Q: What does ML-r2SCAN meta-GGA give for amorphous SiO$_2$/HfO$_2$ with a mixed-oxide dipole layer (75% Sn, 25% Na) (remark: a learned potential made the glass; this method failed a lab check; the HfO2 is largely crystalline)?
A: The Vth change is -0.449 V.

Q: What does ML-r²SCAN+U give for tetragonal GaHfSbO$_6$ (space group P4$_2$nm)?
A: The effective mass of a hole (m*$_h$) is 1.79 m₀.

Q: What does ML-r2SCAN meta-GGA give for monoclinic CsRuIr$_2$As$_3$ (space group C2/m)?
A: The shear elastic modulus is 24.4 GPa.

Task: estimate the ML-r²SCAN+U and HSE06 result for Ba2RhSbO6 (space group Fm-3m).
Answer: static dielectric constant 17.0

Q: What does ML-HSE06 hybrid DFT give for the N$_{\mathrm{O}}$ defect in monoclinic NbFePSeO$_6$ (space group P2$_1$/c) (remark: further charges may be stable)?
A: The acceptor ionization energy (0/−) is 1.11 eV.

Task: estimate the ML-r2SCAN meta-GGA result for triclinic La$_4$RuSn$_5$O$_{18}$ (space group P1).
Answer: shear elastic modulus 64 GPa

Q: What does ML-r2SCAN meta-GGA give for rhombohedral KZP (space group R$\bar{3}$c) (evaluated at temperature T = 300 K)?
A: The κ$_L$ (isotopically pure) is 1.41 W/m·K.

Task: estimate the ML-r²SCAN+D3 result for Ga$_{10}$Te$_9$Se$_{31}$S$_{50}$ glass (at.%) (remark: a learned potential made the glass).
Answer: energy of formation per atom -0.07 eV atom⁻¹